## amorphous Ga15S37Sb10Te38
ML-HSE06 results
remark: a learned potential made the glass
estimated gap without tail states: 1.47 eV

## amorphous As34Ge17Se39Te10
ML-HSE06 results
remark: a learned potential made the glass
estimated gap without tail states: 1.89 eV

## amorphous As29Ge8S6Te57
ML-r2SCAN+D3 results
remark: a learned potential made the glass
estimated gap without tail states: 1.06 eV

## amorphous Si0.55La0.45O1.775
ML-HSE06 results
remark: a learned potential made the glass
estimated gap with tail states: 5.77 eV

## amorphous S13Sb12Se67Si8
ML-r2SCAN+D3 results
remark: a learned potential made the glass
estimated gap without tail states: 1.47 eV

## amorphous Ga14Ge67Si19
ML-HSE06 results
remark: a learned potential made the glass
estimated gap without tail states: 1.74 eV

## amorphous Te33S67
ML-HSE06 results
remark: a learned potential made the glass
estimated gap without tail states: 1.85 eV

## amorphous Ta46Si32Al22 oxynitride with 38% N
ML-r2SCAN results
remark: a learned potential made the glass
estimated gap with tail states: 2.51 eV

## amorphous Sb22Te3S50Se25
ML-r2SCAN+D3 results
remark: a learned potential made the glass
estimated gap without tail states: 1.23 eV

## amorphous Si57Mg37Ta6 oxide
ML-HSE06 results
remark: a learned potential made the glass
estimated gap with tail states: 5.41 eV

## amorphous Si13Sb14Te73
ML-r2SCAN+D3 results
remark: a learned potential made the glass
estimated gap without tail states: 1.05 eV

## amorphous Ge0.73Al0.16Ti0.11O1.92
ML-HSE06 results
remark: a learned potential made the glass
estimated gap with tail states: 4.68 eV